Surrogate-model predictions

At the estimated hybrid DFT (HSE06) level, a pair made of the vanadium interstitial and the fluorine interstitial in 4H-SiC shows a binding energy ((F_i-vanadium_i)^0 formed from F_i^- + vanadium_i^+, energy cost of separating the pair) of 1.2 eV.

At the ML-HSE06 level, Cl at an O site paired with interstitial O in C-type Y2O3 (remark: shallow levels aren't counted) shows a ε(+1/-1) − E_V of 1.87 eV.

At the surrogate HSE06 level, the nearest-neighbour pair of Ti on the In sublattice and the La-on-In substitution in zinc-blende InP (F-43m) (remark: shallow levels aren't counted) shows a transition level above valence band (+1/0) of 1.06 eV.

According to surrogate HSE06, mobile interstitial Zn with charge +1 in Si (diamond-cubic) has a diffusion barrier of 0.42 eV.

According to surrogate HSE06, the C_O-W_Zr complex in monoclinic ZrO2 has a binding energy (positive if they attract) (between neutral defects) of 3.4 eV.

According to ML-predicted HSE06, S on the Si site paired with a Sb atom occupying a Si site in zinc-blende SiGe (an ordered alloy) (remark: shallow levels aren't counted) has a +1/0 charge-state transition energy above the VBM of 1.05 eV.

According to surrogate HSE06, Li replacing a Ga atom next to a Mo_Ga substitution in α-GaN (remark: shallow levels aren't counted) has a transition level above valence band (0/-1) of 2.44 eV.

At the estimated HSE06 level, a H atom at an interstitial site beside an Ag_Hf substitution in HfZrO4 (Pc) (an ordered alloy) (remark: shallow levels aren't counted) shows a position of the +1/0 level above the VBM of 0.6 eV.

At the estimated r2SCAN level, Mg-site Y with an adjacent Mg vacancy, q = -1 in MgO (rock-salt) shows an activation energy for migration of 2.81 eV.

At the surrogate HSE06 level, a single N atom replacing O paired with N substituting for O at nearest-neighbour distance in monoclinic HfO2 (P21/c) (remark: shallow levels aren't counted) shows a +6/+4 level, VBM-referenced of 0.49 eV.

At the ML-predicted HSE06 level, Be on In's site next to Mg on In's site in bixbyite In2O3 (Ia-3) shows a neutral binding energy of 0.93 eV.

According to ML-predicted HSE06, a nearest-neighbor pair of a Ti_Si substitution and Ge in place of one Hf atom in zircon-type HfSiO4 (remark: shallow levels aren't counted) has a position of the -3/-4 level above the VBM of 7.14 eV.

According to ML-predicted HSE06, substitutional Lu on the Si sublattice beside Ga substituting for Si in α-quartz SiO2 (P3221) has a binding energy associated with Ga_Si(0) + Lu_Si(+1) → Ga_Si–Lu_Si(+1) of 1.13 eV.

At the estimated HSE06 level, Sn occupying one Al site adjacent to a vacancy on the Al sublattice in wurtzite AlN (P63mc) shows a binding energy of the pair in charge state 0 of 1.05 eV.

According to ML-HSE06, a missing O atom beside a C atom occupying an O site in θ-Al2O3 (remark: shallow levels aren't counted) has a transition level above valence band (+4/+2) of 1.26 eV.

At the surrogate HSE06 level, the Cl_O-Y_La pair in A-type La2O3 shows a binding energy (positive if they attract) (between neutral defects) of 0.4 eV.